Machine-learning estimates, not calculations

With ML-predicted HSE06, we obtain for the nearest-neighbour configuration of substitutional C on the O site and substitutional I on the O site in alpha-quartz SiO2 a binding energy (attraction positive) for C_O(-1) + I_O(+1) → C_O–I_O(0) of 2.45 eV.
Calculations on a nearest-neighbor pair of Na on the Ga site and Ge replacing a Zn atom in crystalline InGaZnO4, with Ga and Zn ordered in rows with estimated HSE06 yield a binding energy of the pair in charge state +1 of 0.97 eV.
Calculations on a complex of B substituting for Al and interstitial Be in wurtzite AlN [P63mc] with ML-predicted HSE06 yield a E_B (neutral) of 1.2 eV.
Calculations on substitutional Se on the O site in the first coordination shell of Ta at a site normally held by La in hexagonal La2O3 with ML-estimated HSE06 yield a binding energy for Se_O(0) + Ta_La(+2) → Se_O–Ta_La(+2) of 0.83 eV.
With ML-HSE06, we obtain for a nearest-neighbor pair of a Sr_Zr substitution and substitutional lutetium on the hafnium sublattice in Hf0.5Zr0.5O2 in hafnia's polar orthorhombic form, with Hf and Zr in alternate (001) planes a complex binding energy for total charge +1 of 0.49 eV.
Calculations on an interstitial N atom paired with interstitial Na at nearest-neighbour distance in monoclinic HfO2 [P21/c] with ML-estimated HSE06 yield a binding energy with pair and constituents neutral of 3.52 eV.
With ML-HSE06, we obtain for the Be_Si-N_i complex in 3C-SiC [F-43m] a complex binding energy with E_F at the conduction band's bottom of 0.95 eV.
With ML-predicted HSE06, we obtain for the C_O-V_Be pair in bromellite (BeO) a fixed-charge binding energy (q = -2) of 0.74 eV.
With ML-estimated HSE06, we obtain for the nearest-neighbour pair of As substituting for O and one N atom in an interstitial position in α-Al2O3 a binding energy for all-neutral constituents of 1.54 eV.
Calculations on the Li_Zn-Si_Zn complex in sphalerite ZnTe with estimated HSE06 yield a charge-neutral pair binding energy of 1.41 eV.
Calculations on the 1NN complex of Hf substituting for Cd with substitutional As on the Te site in zinc-blende CdTe [F-43m] with ML-predicted HSE06 yield a binding energy of the complex formed via As_Te(-1) + Hf_Cd(+2) → As_Te–Hf_Cd(+1) of 0.88 eV.
Calculations on the Na_i defect paired with one H atom in an interstitial position at nearest-neighbour distance in ZB GaAs with estimated HSE06 yield a binding energy associated with H_i(+1) + Na_i(+1) → H_i–Na_i(+2) of -0.22 eV.
Calculations on interstitial Cl next to a Co interstitial in zinc-blende GaP with ML-predicted HSE06 yield a pair binding energy (Cl_i(+1) + Co_i(+1) → Cl_i–Co_i(+2)) of 0.05 eV.
Calculations on a nearest-neighbor pair of Ta in place of one Ga atom and Cl at an O site in beta-Ga2O3 [C2/m] with surrogate HSE06 yield a binding energy for Cl_O(+1) + Ta_Ga(0) → Cl_O–Ta_Ga(+1) of -0.04 eV.
Calculations on a complex of Ag occupying one Zr site and Y at a site normally held by Zr at nearest-neighbour separation in monoclinic ZrO2 [P21/c] with estimated HSE06 yield a binding energy for all-neutral constituents of 0.9 eV.
With ML-HSE06, we obtain for a Fe_i interstitial beside a Be atom occupying a Ti site in tetragonal SrTiO3 an association energy for Be_Ti(-2) + Fe_i(+1) → Be_Ti–Fe_i(-1) of 0.67 eV.
With ML-estimated HSE06, we obtain for Re on W's site next to Si on Se's site in 2H-WSe2 a charge-neutral pair binding energy of 1.31 eV.
With ML-predicted HSE06, we obtain for the S_N-Li_i complex in wurtzite GaN a binding energy for S_N(+1) + Li_i(+1) → S_N–Li_i(+2) of -0.42 eV.
With ML-predicted HSE06, we obtain for substitutional gold on the carbon sublattice next to oxygen replacing a carbon atom in diamond a binding energy in the neutral charge state of 5.13 eV.
With estimated HSE06, we obtain for a nearest-neighbor pair of gallium on the tin site and calcium in place of one tin atom in rutile SnO2 a binding energy (positive if they attract) (Ca_Sn(0) + Ga_Sn(0) → Ca_Sn–Ga_Sn(0)) of 1.13 eV.
Calculations on the Ta-on-Zn substitution paired with Zn at an interstitial site at nearest-neighbour distance in wurtzite ZnO with ML-predicted HSE06 yield a complex binding energy for total charge +4 of -1.67 eV.
With surrogate HSE06, we obtain for As on Si's site next to Au on Ge's site in SiGe, ordered as zinc blende (the real alloy is random) a binding energy of the pair in charge state +1 of 0.44 eV.
Calculations on the Sn_In substitutional defect in the first coordination shell of a single B atom replacing In in bixbyite In2O3 with estimated HSE06 yield a charge-conserving binding energy for B_In(0) + Sn_In(+1) → B_In–Sn_In(+1) of 0.07 eV.
With ML-predicted HSE06, we obtain for Si on O's site next to interstitial Cu in cubic Sc2O3 [Ia-3] an association energy for Si_O(0) + Cu_i(+1) → Si_O–Cu_i(+1) of 1.05 eV.
With surrogate HSE06, we obtain for the C_i-Ni_i pair in c-Si a binding energy of the complex formed via C_i(+1) + Ni_i(0) → C_i–Ni_i(+1) of 0.73 eV.
With surrogate HSE06, we obtain for a single Co interstitial as a nearest neighbour of substitutional S on the Ge site in germanium a binding energy (Fermi level at the valence band's top) of -0.01 eV.
With estimated HSE06, we obtain for a single Co interstitial and an empty O lattice site side by side in hafnon, HfSiO4 a binding energy (positive if they attract) (v_O(-2) + Co_i(-1) → v_O–Co_i(-3)) of 2.03 eV.
With ML-predicted HSE06, we obtain for the B_Y-O_i complex in cubic Y2O3 [Ia-3] a pair binding energy at total charge +1 of 0.93 eV.
With ML-HSE06, we obtain for Cu at an interstitial site as a nearest neighbour of a single H interstitial in rutile TiO2 [P42/mnm] a fixed-charge binding energy (q = +3) of 0.04 eV.
With ML-estimated HSE06, we obtain for Sc on the In sublattice paired with a single Li interstitial at nearest-neighbour distance in zinc-blende InP a binding energy for E_F pinned at the valence band's top of 0.02 eV.